Estimates, from a fitted model

# ML-estimated elastic constant C12 [GPa]
InAu: 78
Al1.3O2.7: 128
CrMnNi: 90
Ta0.8W0.2: 168
Sn2Ge: 32.7
TiAu12: 130
Ca2.99Mg0.01Fe1.9Al0.1Si3O12: 89
Er2Zr2O7: 105